ML estimates for known or invented materials:

Formula & Symmetry & Case & Method & Remark & (1+/0) defect level above the top of the valence band [eV] \\
\hline
FK$_5$O$_{13}$Si$_4$Y$_2$ & P2$_1$/m & Zr incorporated on the Y sublattice (Zr$_\text{Y}$) & ML-HSE06 & further charges may be stable & 5.30 \\
CuP$_3$Si$_2$ & Cc & Fe incorporated on the Cu sublattice (Fe$_\text{Cu}$) & ML-r2SCAN with HSE06 band edges & further charges may be stable & 0.60 \\